Approximate values from a learned model for possibly hypothetical materials (not simulated directly).

monoclinic Rb₅Ga₃AgAsSe₁₀ (space group P2₁/c)
functional: ML-r2SCAN+rVV10
hole mass: 5 m_e

Y3Rh9Sn3As2 (space group P-62m)
functional: ML-r2SCAN
plasma frequency: 2.9 eV

SrZr0.5Sn0.5O3/SrSn0.5Ti0.5O3 on PrScO3(001)
functional: an ML model of a dielectric-dependent hybrid + spin-orbit coupling
remark: this method failed a lab check
electron barrier from the first layer into the second: -1.3 eV

rhombohedral hafnium scandium tantalum carbide HfSc₄Ta₇C₄ (space group R3m)
functional: ML-r2SCAN
resistivity at 300 K: 65 μΩ cm

Mg3P2O8 (space group R-3m), O vacancy
functional: ML-HSE06
remark: further charges may be stable
transition level above valence band (+1/0): 2.7 eV

Mg(101̄0)/1L WSSe (S side down) contact
functional: ML-r2SCAN+rVV10 with HSE06 band edges
remark: this method failed a lab check
electron barrier: 0.3 eV

orthorhombic Cs₃SeS₂ (space group Pbam)
functional: ML-r2SCAN+rVV10
bulk modulus: 17 GPa

Ca2Ti7O16 (space group R-3), neutral Ca vacancy, Ca-rich
functional: ML-r2SCAN
formation energy: 9.2 eV